Ga0.21Si0.17Se0.25S0.37 glass was studied in ML-r²SCAN+rVV10 (remark: a learned potential made the glass), where its tensile modulus equals 25 GPa.